Estimated by a model fitted to DFT

{"compound": "garnet Y3Al5O12", "system": "Mo_i, q = +3", "method": "surrogate HSE06", "migration barrier [eV]": 1.45}
{"compound": "rock-salt MgO", "system": "tellurium replacing an oxygen atom beside a sodium atom occupying a magnesium site", "method": "ML-HSE06", "pair binding energy for a Fermi level at the conduction band's bottom [eV]": 0.19}
{"compound": "HfSiO4", "space_group": "I41/amd", "system": "O-site As with an adjacent O vacancy in charge state +3, zircon-type", "method": "ML-predicted HSE06", "migration energy [eV]": 2.87}
{"compound": "rutile TiO2", "space_group": "P42/mnm", "system": "Te replacing an O atom beside substitutional Si on the O sublattice", "method": "ML-HSE06", "remark": "shallow levels aren't counted", "E_C − ε(+6/+4) [eV]": 1.43}
{"compound": "bixbyite In2O3", "space_group": "Ia-3", "system": "Ga at an In site beside Be substituting for In", "method": "ML-HSE06", "fixed-charge binding energy (q = -1) [eV]": -0.01}
{"compound": "Y2O3", "space_group": "Ia-3", "system": "P(i) carrying total charge -1, bixbyite", "method": "surrogate r2SCAN", "kinetic barrier to long-range diffusion [eV]": 1.43}
{"compound": "monoclinic HfO2", "system": "F on the O sublattice paired with one Nb atom in place of a host Hf atom at nearest-neighbour distance", "method": "ML-HSE06", "remark": "shallow levels aren't counted", "+1/0 thermodynamic level below the CBM [eV]": 1.57}
{"compound": "Al2O3", "space_group": "C2/m", "system": "interstitially diffusing W in the 0 charge state, θ-phase", "method": "ML-estimated r2SCAN", "long-range migration barrier [eV]": 0.8}
{"compound": "SiGe", "system": "-1 state of interstitially diffusing Cr, ordered zinc-blende", "method": "ML-r2SCAN", "activation energy for migration [eV]": 0.85}
{"compound": "4H-SiC", "system": "1NN complex of O at an interstitial site with the Au_C substitutional defect", "method": "ML-estimated HSE06", "binding energy for Au_C(0) + O_i(0) → Au_C–O_i(0) [eV]": 1.27}
{"compound": "cassiterite (SnO2)", "system": "Br_O substitution paired with Sb in place of one Sn atom", "method": "estimated HSE06", "binding energy of the pair in charge state +2 [eV]": -0.56}
{"compound": "InGaZnO4", "space_group": "P2/m", "system": "K substituting for Zn next to Ga at a site normally held by In, an ordered alloy", "method": "surrogate HSE06", "remark": "shallow levels aren't counted", "E(0/-1) − E_VBM [eV]": 0.87}
{"compound": "monoclinic ZrO2", "space_group": "P21/c", "system": "F substituting for O with a single Mn atom replacing Zr as its nearest neighbour", "method": "estimated HSE06", "binding energy in the neutral charge state [eV]": 3.5}
{"compound": "wurtzite BeO", "system": "magnesium atom occupying a beryllium site paired with a F_i interstitial", "method": "surrogate HSE06", "binding energy (positive if they attract) (Mg_Be(0) + F_i(0) → Mg_Be–F_i(0)) [eV]": 0.71}
{"compound": "rhombohedral LaAlO3", "system": "Hf_Al substitutional defect and In at a site normally held by La on neighbouring sites", "method": "surrogate HSE06", "binding energy with the Fermi level at the valence band's top [eV]": 0.07}
{"compound": "zinc-blende InP", "system": "As_In-Hf_In complex", "method": "ML-estimated HSE06", "binding energy evaluated at mid-gap [eV]": 0}
{"compound": "c-BN", "system": "Cd_B substitution paired with Mg on the B site", "method": "ML-HSE06", "remark": "shallow levels aren't counted", "0/-1 thermodynamic level (from VBM) [eV]": 1.14}
{"compound": "wurtzite AlN", "system": "nearest-neighbor pair of interstitial lithium and titanium replacing an aluminum atom", "method": "ML-HSE06", "remark": "shallow levels aren't counted", "E(0/-1) − E_VBM [eV]": 5.52}
{"compound": "silicon", "system": "Ag_Si-Sn_Si pair", "method": "ML-HSE06", "remark": "shallow levels aren't counted", "transition level for 0/-1 relative to the VBM [eV]": 0.77}
{"compound": "zinc-blende GaSb", "system": "first-neighbour pair formed by Si substituting for Sb and O at a site normally held by Sb", "method": "ML-estimated HSE06", "neutral complex dissociation energy [eV]": 0.64}
{"compound": "GaN", "space_group": "P63mc", "system": "Ti migration by the interstitial mechanism, wurtzite, charge +1", "method": "ML-predicted r2SCAN", "migration barrier [eV]": 1.85}
{"compound": "monoclinic Ga2O3", "system": "Sr substituting for Ga with the Sn_Ga substitutional defect as its nearest neighbour", "method": "ML-predicted HSE06", "remark": "shallow levels aren't counted", "energy of the +1/0 transition above the valence band top [eV]": 0.62}
{"compound": "tungstenite (WS2)", "space_group": "P63/mmc", "system": "F on the S site next to a missing W atom", "method": "surrogate HSE06", "remark": "shallow levels aren't counted", "energy of the 0/-1 transition above the valence band top [eV]": 0.3}
{"compound": "cuprite Cu2O", "system": "complex of one C atom in place of a host O atom and a single Na interstitial at nearest-neighbour separation", "method": "estimated HSE06", "remark": "shallow levels aren't counted", "transition level for 0/-1 relative to the VBM [eV]": 1.17}